# A fitted model's guesses for real and hypothetical materials (not calculations)

[ML-r2SCAN + spin-orbit coupling] NaLaFe(CN)6 (space group P-31c, no. 163): VB spin-splitting coefficient α = 0.0000 eV Å
[ML-r2SCAN + spin-orbit coupling] Mg2Sn2As3P (space group F-43m): VB spin-splitting coefficient α = 0.1260 eV Å
[ML-r2SCAN + spin-orbit coupling] Ti3Cd3Ag2N2O15 (space group Pnma, no. 62): VB spin-splitting coefficient α = 0.0000 eV Å
[ML-r2SCAN + spin-orbit coupling] ordered Cs0.4Na0.6Cl (space group C2/m, no. 12): VB spin-splitting coefficient α = 0.0000 eV Å
[ML-r2SCAN + spin-orbit coupling] Na4GeO3(NRb2)2 (space group P2_1/c, no. 14): VB spin-splitting coefficient α = 0.0000 eV Å
[ML-r2SCAN + spin-orbit coupling] Ca4Ta2O9 (space group P-3c1, no. 165): VB spin-splitting coefficient α = 0.0000 eV Å
[ML-r2SCAN + spin-orbit coupling] Ba6N3Br2Cl (space group P-3m1, no. 164): VB spin-splitting coefficient α = 0.0000 eV Å
[ML-r2SCAN + spin-orbit coupling] Mg14TiMnAl2O20 (space group C2/m): VB spin-splitting coefficient α = 0.0000 eV Å